Estimates from a network trained on simulations for possibly hypothetical materials (not calculations).

Hf(GeN2)2 in Pnnm, no. 58 was studied in ML-DFT (r2SCAN), where its electronic permittivity by r2SCAN equals 6.43.
Within ML-hybrid DFT (HSE06), RbBiF4 in R-3m, no. 166 is found to have an electronic permittivity of 2.55.
Within ML-hybrid DFT (HSE06), Ba3Si2O5Br4 in P42_12, no. 90 is found to have an electronic permittivity of 3.03.
FeScN2 in R-3m, no. 166 was studied in ML-hybrid DFT (HSE06), where its electronic permittivity equals 10.7.
Within ML-DFT (r2SCAN), Zn3MnTe4 in P-43m is found to have an electronic permittivity by r2SCAN of 7.55.
Within ML-hybrid DFT (HSE06), ZnGeSiO5 in Pc is found to have an electronic permittivity of 3.00.
Sr2CaMoN4 in Pmn2_1, no. 31 was studied in ML-hybrid DFT (HSE06), where its electronic permittivity equals 4.63.
BaSrMgWO6 in F-43m, no. 216 was studied in ML-DFT (r2SCAN), where its electronic permittivity equals 4.16.
Within ML-hybrid DFT (HSE06), Mg11Al14O32 in C2, no. 5 is found to have an electronic permittivity of 2.78.
Mg2Nb2O7 in Cmcm, no. 63 was studied in ML-hybrid DFT (HSE06), where its electronic permittivity equals 3.84.
Within ML-hybrid DFT (HSE06), K8Te3OsN4Cl20 in Pnma, no. 62 is found to have an electronic permittivity of 3.08.
GaCrO3 in I-4m2, no. 119 was studied in ML-DFT (r2SCAN), where its electronic permittivity by r2SCAN equals 4.48.